{"formula": "Cs₂As₂O₅", "sg": "No. 1", "xc": "ML-r2SCAN meta-GGA", "me* [mₑ]": 1.58}
{"formula": "monolayer PtTe2 on AuAl2(111)", "xc": "ML-r²SCAN+rVV10", "work of adhesion W_adh for rigid separation [J/m²]": 0.92}